Machine-learning estimates (not first-principles results)

1. rhombohedral Hf1 Sb2 Sc1 [R-3m]: ML-r2SCAN meta-GGA predicted band gap 0.00 eV
2. rhombohedral Co1 Cu5 Sc5 Sn2 [R-3m]: ML-r2SCAN meta-GGA plasma frequency 2.61 eV
3. MgIr2/In2AsP (110): ML-r2SCAN meta-GGA interface energy 0.51 J/m²
4. cubic Cu1 Ir1 Pt1 Th1 [F-43m]: ML-r2SCAN meta-GGA plasma frequency 4.69 eV
5. tetragonal Ag3 Cu1 K8 Te4 [I-4]: ML-HSE06 hybrid DFT predicted band gap 2.25 eV
6. P63/mmc Zr(10-11) on Pm-3m Ti3InN(100): ML-r²SCAN+rVV10 (remark: this method failed a lab check) work of separation 3.70 J/m²
7. trigonal Cu3 Ga1 Ni6 Si2 [P-3m1]: ML-r2SCAN meta-GGA shear modulus 64 GPa
8. Hg0.0625Mg0.9375S0.375Se0.625/Hg0.0625Cd0.375Mg0.5625S heterojunction, coherently strained to (001)-oriented In0.75Al0.25As: ML-HSE06+SOC (remark: this method failed a lab check) hole barrier from the first layer into the second 0.07 eV
9. MgTiO3 [R-3], (01-12) surface: an ML model of the study of adsorption in HSE06 (starting from r²SCAN's structures) adsorption energy of OH by HSE06 1.56 eV
10. amorphous tungsten aluminum oxide (W0.7Al0.3O2.55): ML-r²SCAN+rVV10 (remark: a learned potential made the glass) Young's modulus 42.8 GPa
11. orthorhombic Cd1 Li1 Sb1 [Pnma], (101) surface: ML-r²SCAN+rVV10 surface energy 0.51 J/m2
12. tetragonal Cd3 Mg1 Te4 [I-42m], In(Cd) defect: ML-r²SCAN+rVV10 with HSE06 band edges (remark: further charges may be stable) transition level above valence band (+1/0) 1.92 eV
13. monoclinic Ba1 Mn2 S5 Y1 [Cc]: ML-r²SCAN+rVV10 mean electron mass 3.0 m_e
14. trigonal O6 Sb2 Sr1 [P-31m]: ML-HSE06, on the structure from r²SCAN electronic permittivity in HSE06 3.13
15. Fd-3m HfMo2 (110)/C2/m Gd3BiO3 (100) Schottky contact: ML-r²SCAN+rVV10 with HSE06 band edges (remark: this method failed a lab check; 4f levels left out) electron barrier 0.79 eV
16. monoclinic Ge4 Mg2 O14 Sr2 Zn1 [C2]: ML-r²SCAN+U and HSE06 static permittivity 9.3